Approximate values from a learned model for real and hypothetical materials (not calculations).

With ML-HSE06 with spin–orbit coupling, we obtain for the In0.3125Ga0.6875Sb/AlSb interface, coherently strained to (110)-oriented In0.8125Al0.1875As (remark: this method failed a lab check) a hole barrier from the first layer into the second of 0.56 eV.